A fitted model's guesses (not calculations).

Calculations on BiSn2La2 [Cmmm] with ML-r2SCAN+rVV10 yield a lowest bare plasma energy over all polarisations of 2.91 eV. Calculations on Au5La4Ba [P4/mmm] with ML-DFT (r2SCAN) yield a lowest bare plasma energy over all polarisations of 3.38 eV. Calculations on Pt3Cu2In6Y10 [P4_2/mcm] with ML-DFT (r2SCAN) yield a lowest bare plasma energy over all polarisations of 2.12 eV. Calculations on Sc5GeTe5 [C2/m] with ML-r2SCAN+rVV10 yield a lowest bare plasma energy over all polarisations of 2.32 eV. Calculations on PdAg2Se3 [C2/m] with ML-DFT (r2SCAN) yield a lowest bare plasma energy over all polarisations of 2.20 eV. With ML-DFT (r2SCAN), we obtain for Cu2SrP2 [I4/mcm] a lowest bare plasma energy over all polarisations of 2.65 eV. Calculations on Pt5Pd6Hf [Immm] with ML-DFT (r2SCAN) yield a lowest bare plasma energy over all polarisations of 3.54 eV. Calculations on Ga2Ir2Co2CrTi [P-4m2] with ML-DFT (r2SCAN) yield a lowest bare plasma energy over all polarisations of 1.47 eV. Calculations on AgTaSc2 [P4/mmm] with ML-DFT (r2SCAN) yield a lowest bare plasma energy over all polarisations of 3.07 eV. Calculations on Ni2Ga4MnHf [P-42m] with ML-DFT (r2SCAN) yield a lowest bare plasma energy over all polarisations of 2.34 eV. Calculations on PaBaAs2 [Cmcm] with ML-DFT (r2SCAN) yield a lowest bare plasma energy over all polarisations of 1.19 eV. With ML-DFT (r2SCAN), we obtain for Ga2SnCuSr2 [Ibam] a lowest bare plasma energy over all polarisations of 2.05 eV. With ML-DFT (r2SCAN), we obtain for Be2GaAgTh [Imm2] a lowest bare plasma energy over all polarisations of 3.70 eV. With ML-DFT (r2SCAN), we obtain for GeRhIrAl2 [P4/nmm] a lowest bare plasma energy over all polarisations of 3.72 eV. Calculations on Mg3Ag4Au4 [Immm] with ML-DFT (r2SCAN) yield a lowest bare plasma energy over all polarisations of 6.39 eV. With ML-DFT (r2SCAN), we obtain for PdMo4Ti7N11 [P2_1/m] a lowest bare plasma energy over all polarisations of 1.71 eV.